| Crystal | Space group | Theory | Remark | Result |
|---|---|---|---|---|
| Y4AgS2 | Cmcm | ML-DFT (r2SCAN) | - | resistivity ρ at 300 K 85 uOhm cm |
| P6222 NbGe2(10-10) on I41/a NbO2(101) | - | ML-r2SCAN+rVV10 with HSE06 band edges | this method failed a lab check | Schottky barrier Φn 0.36 eV |